Ba4Sb2GeSe11 [Cmc21, No. 36] by ML-r2SCAN+rVV10 => modulus of hydrostatic compression 34 GPa
LaCo4Te12 [Im-3, No. 204] by ML-DFT (r2SCAN) => modulus of hydrostatic compression 65 GPa
Pd13Zn3 [I4/mmm, No. 139] by ML-DFT (r2SCAN) => modulus of hydrostatic compression 176 GPa
Ni2MoFeO6 [Fm-3m] by ML-r2SCAN+U => modulus of hydrostatic compression 196 GPa
YPdAs2 [P4/nmm, No. 129] by ML-DFT (r2SCAN) => modulus of hydrostatic compression 95 GPa
Sr2In2GaCu4Te [P2/m, No. 10] by ML-DFT (r2SCAN) => modulus of hydrostatic compression 55 GPa
ScPd2AuZn2 [P-3m1] by ML-DFT (r2SCAN) => modulus of hydrostatic compression 133 GPa
HfPd2Bi [P4/mmm, No. 123] by ML-DFT (r2SCAN) => modulus of hydrostatic compression 114 GPa
K18Nb2Al15N7 [R-3c] by ML-DFT (r2SCAN) => modulus of hydrostatic compression 23 GPa
VTe4PdPt [C2] by ML-DFT (r2SCAN) => modulus of hydrostatic compression 51 GPa
Y2Mg7 [R-3m, No. 166] by ML-DFT (r2SCAN) => modulus of hydrostatic compression 41 GPa
Sc5Ti3As6S2 [P-3m1, No. 164] by ML-DFT (r2SCAN) => modulus of hydrostatic compression 98 GPa
Sr2In4GeAs3 [P-4m2, No. 115] by ML-DFT (r2SCAN) => modulus of hydrostatic compression 48 GPa
YZr12Al4SiGe3 [P3m1, No. 156] by ML-DFT (r2SCAN) => modulus of hydrostatic compression 111 GPa
Sr5Mn4Au [P4/mmm, No. 123] by ML-DFT (r2SCAN) => modulus of hydrostatic compression 28 GPa
Co(SO4)F [Cm, No. 8] by ML-r2SCAN+U => modulus of hydrostatic compression 52 GPa